Surrogate-model predictions

Task: estimate the surrogate r2SCAN+rVV10 result for rhombohedral KPrTe2(10-14) on top of zinc-blende BeTe(110).
Answer: work of separation 0.24 J/m^2

Q: What does surrogate r2SCAN+rVV10 give for Ibam SiS2(110) on P4/nmm PrOCl(001)?
A: The work of separation is 0.24 J/m^2.

Task: estimate the surrogate r2SCAN+rVV10 result for bcc Na(100) on top of monoclinic SrGa4O7(110) (remark: this method failed a lab check: work of separation).
Answer: work of separation 1.36 J/m^2

Q: What does surrogate r2SCAN+rVV10 give for trigonal Ta2C(01-11) on top of fcc Pt(111)?
A: The work of separation is 4.83 J/m^2.

Task: estimate the surrogate r2SCAN+rVV10 result for hexagonal LiPd(10-10) on top of trigonal GeO2(10-11) (remark: this method failed a lab check: work of separation).
Answer: work of separation 2.54 J/m^2

Task: estimate the surrogate r2SCAN+rVV10 result for the interface between Na(110) and VN(001) (remark: this method has passed no lab check, and failed one on pairs that react).
Answer: work of separation 0.91 J/m^2

Task: estimate the surrogate r2SCAN+rVV10 result for P4/mmm CoPt(101) on C2/c LaNbO4(22-1) (remark: this method failed a lab check: work of separation).
Answer: work of separation 1.11 J/m^2

Task: estimate the surrogate r2SCAN+rVV10 result for CsCl-type TmTl(111) on top of rhombohedral RbYS2(10-14) (remark: this method failed a lab check: work of separation).
Answer: work of separation 0.97 J/m^2